Estimated by a model fitted to DFT

Task: estimate the ML-estimated HSE06 result for Sb at a C site next to a missing Si atom in 3C-SiC.
Answer: neutral binding energy 4.92 eV

Q: What does surrogate HSE06 give for the S_O-Ni_i pair in monoclinic HfO2 [P21/c]?
A: The binding energy (positive if they attract) (S_O(+4) + Ni_i(+2) → S_O–Ni_i(+6)) is -1.19 eV.

Task: estimate the ML-estimated HSE06 result for Fe on Al's site next to N on O's site in α-Al2O3.
Answer: reaction energy gain for Fe_Al(+1) + N_O(+3) → Fe_Al–N_O(+4) -0.02 eV